This document contains no calculations or measurements, only machine-learned estimates of what each named method would give. Some random noise has been added.

Note on the Te_Ge-Ni_i associate in diamond-cubic Ge (No. 227): binding energy (neutral defects, positive means attraction) with ML-predicted HSE is 0.18 eV.
With ML-predicted HSE, the pair binding energy (neutral pair from neutral constituents, > 0 is attractive) for the B_{i}–Pd_{i} center in zinc-blende GeSi (an ordered alloy) is 1.9 eV.
With exchange and correlation described by ML-predicted HSE, the pair binding energy for neutral pair from neutral constituents (> 0 is attractive) for a complex of a substitutional nickel impurity and a substitutional selenium impurity (Ni_Si–Se_Si) in diamond cubic elemental silicon (Fd3̄m) is about 2.1 eV.
Modelling interstitial tantalum adjacent to interstitial chlorine in diamond-cubic germanium (No. 227) with ML-predicted HSE, one finds that the association energy (positive means attraction) for neutral defects is about 0.4 eV.
ML-predicted HSE | a manganese–chromium defect pair (Mn_{Si}–Cr_{i}) in Si | pairing energy (> 0 is attractive) for neutral defects | 2.6 eV
Our ML-predicted HSE estimate of the pairing energy for neutral pair from neutral constituents (isolated defects minus complex) for interstitial C next to interstitial O in zinc-blende SiGe (F-43m, an ordered alloy) is 0.7 eV.
The predicted complex binding energy (positive if bound) for neutral pair from neutral constituents for a pair made of a Be substitutional on Si and an O interstitial in zincblende SiGe (an ordered alloy), using ML-predicted HSE, is about 0.6 eV.
The ML-predicted HSE value of the attachment energy (one extra neutral interstitial joining a neutral cluster, positive if bound) for the Sn3V cluster in diamond cubic Si (Fd-3m) after capturing the Mo interstitial is about 2.35 eV.
The ML-predicted HSE functional places the interstitial binding energy (relative to the existing neutral cluster and a distant neutral interstitial, positive if bound) for the defect in elemental silicon (Si) made by adding Al at an interstitial site to a vacancy decorated with three As on adjacent substitutional sites at 4.8 eV.
For reference, the ML-predicted HSE binding energy (positive if they attract) (between neutral defects) for a C atom occupying a Ge lattice site neighboring Fe in an interstitial position in zinc-blende Si0.5Ge0.5 (F-43m, compositionally ordered alloy) is about 0.50 eV.
We consider the vacancy-sulfur pair (V_Ge–S_Ge) in zinc-blende Si₀.₅Ge₀.₅ (F4̄3m, No. 216, ordered alloy structure), for which the ML-predicted HSE binding energy of the complex (positive = bound) for neutral defects is about 3.10 eV.
Density functional theory with ML-predicted HSE puts the pairing energy (energy released on pairing) for neutral defects for interstitial F next to interstitial F in zinc-blende SiGe (F-43m, an ordered alloy) at about 1.3 eV.
If ML-predicted HSE is used for the silicon–zinc complex (Si$_{\mathrm{Ge}}$–Zn$_{\mathrm{i}}$) in α-germanium, the resulting complex binding energy (positive means attraction) for neutral defects is 0.28 eV.
System: an interstitial W atom bound to the SbV cluster in diamond cubic Si (Fd-3m) (remark: all defects neutral); functional: ML-predicted HSE; stepwise interstitial binding energy: 2.63 eV.
In the case of H_i–B_i in zinc-blende SiGe (ordered alloy structure), the binding energy (positive if they attract) (between neutral defects) from ML-predicted HSE is 2.6 eV.
